ML estimates for known or invented materials (not first-principles results):

[ML-HSE06 + spin-orbit coupling] InAs0.375Sb0.625/InP on InAs(001) (remark: this method failed a lab check): ΔE_c (InP relative to InAs0.375Sb0.625) = 0.10 eV
[ML-HSE06 + spin-orbit coupling] In0.3125Al0.6875As/ZnS0.375Se0.625 heterostructure grown on InP(110) (remark: this method failed a lab check): ΔE_c (ZnS0.375Se0.625 relative to In0.3125Al0.6875As) = -0.46 eV